## amorphous Sn72In18Zn10 oxide
ML-r2SCAN+rVV10 results
remark: a learned potential made the glass
elastic modulus: 123 GPa

## amorphous Zr71B17W12
ML-r2SCAN results
remark: a learned potential made the glass; the modulus is about 15% above a fully relaxed glass's
elastic modulus: 91 GPa

## Hf0.87Mg0.13O1.18N0.46 glass
ML-r2SCAN+rVV10 results
remark: a learned potential made the glass
elastic modulus: 158 GPa

## In2O3–SnO2–ZnO–Al2O3 glass (28.5 mol% In2O3, 49 mol% SnO2, 18.5 mol% ZnO, 4 mol% Al2O3)
ML-r2SCAN+rVV10 results
remark: a learned potential made the glass
elastic modulus: 116 GPa

## HfO2-ZrO2-SiO2 glass (molar ratio 60:26:14)
ML-r2SCAN+rVV10 results
remark: a learned potential made the glass
elastic modulus: 134 GPa

## amorphous As34Ge9Se57
ML-r2SCAN+rVV10 results
remark: a learned potential made the glass
elastic modulus: 15.3 GPa

## C88N8Ba4 glass (2.814 g/cm3)
ML-r2SCAN+rVV10 results
remark: a learned potential made the glass
elastic modulus: 448 GPa

## Al2O3–SiO2–TiO2 glass (35.1 mol% Al2O3, 40.5 mol% SiO2, 24.3 mol% TiO2)
ML-r2SCAN+rVV10 results
remark: a learned potential made the glass
elastic modulus: 109 GPa

## B2O3–Ta2O5 glass (52 mol% B2O3, 48 mol% Ta2O5)
ML-r2SCAN+rVV10 results
remark: a learned potential made the glass
elastic modulus: 67 GPa

## Fe37Ta32B31 glass
ML-r2SCAN results
remark: a learned potential made the glass; the modulus is about 15% above a fully relaxed glass's
elastic modulus: 213 GPa

## P2O5-Ta2O5 glass (molar ratio 60:40)
ML-r2SCAN+rVV10 results
remark: a learned potential made the glass
elastic modulus: 68 GPa

## amorphous Si62Na14Zr12P12 oxide
ML-r2SCAN+rVV10 results
remark: a learned potential made the glass
elastic modulus: 59 GPa

## amorphous Ta69Ga20Ti7La4 oxide
ML-r2SCAN+rVV10 results
remark: a learned potential made the glass
elastic modulus: 90 GPa

## SiO2–La2O3–Al2O3 glass (74.2 mol% SiO2, 18.2 mol% La2O3, 7.5 mol% Al2O3)
ML-r2SCAN+rVV10 results
remark: a learned potential made the glass
elastic modulus: 74 GPa

## amorphous Mo45Hf29Al26 oxide
ML-r2SCAN+rVV10 results
remark: a learned potential made the glass
elastic modulus: 77 GPa

## Al0.6Si0.26B0.14O0.65N0.65 glass
ML-r2SCAN+rVV10 results
remark: a learned potential made the glass
elastic modulus: 177 GPa

## Te67Ag22Sn8Ga3 glass
ML-r2SCAN+rVV10 results
remark: a learned potential made the glass
elastic modulus: 30.3 GPa

## HfO2-TiO2 glass (molar ratio 97:3)
ML-r2SCAN+rVV10 results
remark: a learned potential made the glass
elastic modulus: 151 GPa

## Fe45B30Al25 glass
ML-r2SCAN results
remark: a learned potential made the glass; the modulus is about 15% above a fully relaxed glass's
elastic modulus: 186 GPa

## C83H12Si5 glass (2.128 g/cm3)
ML-r2SCAN+rVV10 results
remark: a learned potential made the glass
elastic modulus: 210 GPa

## HfO2–Ta2O5–La2O3 glass (55.1 mol% HfO2, 26.8 mol% Ta2O5, 18.1 mol% La2O3)
ML-r2SCAN+rVV10 results
remark: a learned potential made the glass
elastic modulus: 106 GPa

## Y2O3–ZrO2–SiO2 glass (31.6 mol% Y2O3, 59.2 mol% ZrO2, 9.2 mol% SiO2)
ML-r2SCAN+rVV10 results
remark: a learned potential made the glass
elastic modulus: 123 GPa

## amorphous Sc77Al23 oxide
ML-r2SCAN+rVV10 results
remark: a learned potential made the glass
elastic modulus: 140 GPa

## ZnO–In2O3–GeO2 glass (54.3 mol% ZnO, 23.5 mol% In2O3, 22.2 mol% GeO2)
ML-r2SCAN+rVV10 results
remark: a learned potential made the glass
elastic modulus: 95 GPa